Estimates for ideal, clean interfaces

crystal	functional	remark	work of separation [J/m²]
InSb(111)B on a Rb2O(111) substrate	estimated r2SCAN+rVV10	-	0.96
LaBi(100) on a tetragonal ZrO2(101) substrate	estimated r2SCAN+rVV10	this method failed a lab check: work of separation	0.86
Nb3Si2(110) on a SnO2(110) substrate	estimated r2SCAN+rVV10	this method failed a lab check: work of separation	2.96
LuRh2(111) on a Cr3Si(111) substrate	estimated r2SCAN+rVV10	-	4.86
NdB6(111) on a Na(111) substrate	estimated r2SCAN+rVV10	-	0.97
Fm-3m Rb2O(111) on Fm-3m Na2Se(111)	estimated r2SCAN+rVV10	-	0.7
Fm-3m Al(111) on I41/amd Mo2N(001)	estimated r2SCAN+rVV10	-	2.84
Mo(110) on a Zr5Te4(100) substrate	estimated r2SCAN+rVV10	-	1.92
Co2AlSi2(11-20) on a Ge(110) substrate	estimated r2SCAN+rVV10	this method failed a lab check: work of separation	2.13
rhombohedral MoS2(0001) on a Ge(110) substrate	estimated r2SCAN+rVV10	-	0.29
IrGe(001) on a Cu2HgSiTe4(110) substrate	estimated r2SCAN+rVV10	this method failed a lab check: work of separation	1.29
SrZn2As2(0001) on a Sb2Te3(0001) substrate	estimated r2SCAN+rVV10	-	0.48
P6/mmm YSi2(10-10) on R-3m RbHoS2(0001)	estimated r2SCAN+rVV10	this method failed a lab check: work of separation	0.26
Pbcn Mo2C(010) on R-3c LaAlO3(0001)	estimated r2SCAN+rVV10	this method failed a lab check: work of separation	2
Ni3P(100) on a Cu2CdSnTe4(001) substrate	estimated r2SCAN+rVV10	this method failed a lab check: work of separation	1.64
TaS2(0001) on a MgAu(111) substrate	estimated r2SCAN+rVV10	-	1.59
Ba4Sb2O(001) on a Gd3NbO7(010) substrate	estimated r2SCAN+rVV10	-	0.85
RuGa2(010) on a KNO3(11-20) substrate	estimated r2SCAN+rVV10	-	0.53
NbSe2(0001) on a TmTl(111) substrate	estimated r2SCAN+rVV10	-	1.97
SrMoO3(110)/Ni(111) interface	estimated r2SCAN+rVV10	this method has passed no lab check, and failed one on pairs that react	2.07
Fm-3m TaC(100) on F-43m ScNiBi(110)	estimated r2SCAN+rVV10	this method failed a lab check: work of separation	1.63
Mg3NF3(100) on a BaSnO3(100) substrate	estimated r2SCAN+rVV10	-	3.17
C2/c LuNbO4(010) on Fm-3m LiCl(100)	estimated r2SCAN+rVV10	-	0.93
F-43m ScPtSb(110) on Fd-3m La2Hf2O7(110)	estimated r2SCAN+rVV10	-	0.9
4H-type SiC(10−10)/Sr(001) interface	estimated r2SCAN+rVV10	this method failed its lab check	2.22
YIr2(111) on a HoTl(111) substrate	estimated r2SCAN+rVV10	-	3.83
Sb2Te(0001) on a ScB2(0001) substrate	estimated r2SCAN+rVV10	-	1.87
HfSi2(101)/Ce(001) interface	estimated r2SCAN+rVV10	this method has passed no lab check, and failed one on pairs that react	2.92
V6Si5(010) on a Ga4GeO8(001) substrate	estimated r2SCAN+rVV10	this method failed a lab check: work of separation	2.32
TbAs(100) on an AgGaSe2(110) substrate	estimated r2SCAN+rVV10	this method failed a lab check: work of separation	0.66
Cu2SnTe3(010) on a Ta2Se3(10-1) substrate	estimated r2SCAN+rVV10	-	0.31
ThIr5(10-10) on a Nb3B2(110) substrate	estimated r2SCAN+rVV10	-	5.3